## Ti4P3/c-BN(001) metal-semiconductor junction
ML-r2SCAN with HSE06 band edges results
remark: this method failed a lab check
electron barrier: 3.40 eV

## La(111)/ZrO2(101) (tetragonal zirconia type)
ML-r2SCAN+rVV10 with HSE06 band edges results
electron barrier: 0.93 eV

## Pd5B2/InGaP2(001) metal-semiconductor junction
ML-r2SCAN with HSE06 band edges results
remark: this method failed a lab check
electron barrier: 0.92 eV

## OsLu3(100) surface (Pnma, orthorhombic)
ML-DFT (PBEsol) results
surface energy: 1.38 J/m²

## GaInZnSe4 (I-4, tetragonal)
ML-r2SCANh results
remark: without LO-TO splitting
highest zone-center phonon: 250 cm⁻¹

## Fe2GeO5(01-1) surface (P-1, triclinic), from the bulk band edges
ML-HSE06 hybrid DFT results
ionization energy: 8.06 eV

## Hg7MoP13 (P-3, trigonal)
ML-HSEsol results
remark: without LO-TO splitting
highest zone-center phonon: 506 cm⁻¹

## amorphous Al50Si38La12 oxynitride with 40% N
an ML model of a learned potential results
density: 3.48 g/cm³